Q: What does ML-DFT-r2SCAN give for Hf/P site exchange in Hf3P2S3 (P21/m) (charge: 0)?
A: The antisite pair formation energy (nearby sites) is 4.3 eV.